Estimates, from a fitted model

# ML-estimated bulk modulus K [GPa]; ML-estimated formation enthalpy [eV/atom]
Ti0.28Pb0.72O1.968 160, -1.59
rhombohedral K1.32Na0.68CaC2O6 (No. 166) 47, -2.23
YAs12Os4 150, -0.40
Na4SrTe8O19 33, -1.53
Mg0.962Fe0.0784Al0.0196Si0.94O2.989 150, -3.13
TiB4 240, -0.59
Ba1.802C0.01H2.618Br 28, -1.20
Re7W3 360, 0.02
CrO 150, -1.94
NaBGe5O12 90, -2.08
LuCoP 140, -1.13
Ir3Y 210, -0.56
Gd2La2O7Sr 120, -3.67
rhombohedral Y12Se (No. 166) 45, -0.35
rhombohedral Co1.82Cr0.18O3 (No. 167) 190, -1.33
TbCoGe5 100, -0.40
CaFe(GeO3)2 110, -2.22
Cs2BaNi(PO4)2 46, -2.57
Mg(ClO3)2 21, -0.68
CeTe0.7Se0.3 62, -1.84
TlNb2O4F5 49, -2.67
C4CoF2H8Se4 14, -0.33
tetragonal MnY2Se4 (No. 82) 61, -1.74
cubic InO (No. 225) 100, -1.58